Pt₂Pd (space group Pa3̄, no. 205) / ML-r2SCAN / elastic tensor component C12 205 GPa
SnAu₂Sc₂ (space group P4₂/mnm, no. 136) / ML-r2SCAN / elastic tensor component C12 81 GPa